{"compound": "Ba4BiSbO8", "space_group": "Cmmm", "method": "ML-DFT (r2SCAN)", "energy separation between the two highest valence bands [eV]": 1.371}
{"compound": "Na3Li9Au4F24", "space_group": "P-1", "method": "ML-DFT (r2SCAN)", "energy separation between the two highest valence bands [eV]": 0.018}
{"compound": "Cs6K6Na7Sn2As9", "space_group": "P-1", "method": "ML-r2SCAN+rVV10", "energy separation between the two highest valence bands [eV]": 0.006}
{"compound": "Cs5Rb5Tl2Ge3Br18", "space_group": "P21", "method": "ML-r2SCAN+rVV10", "energy separation between the two highest valence bands [eV]": 0.102}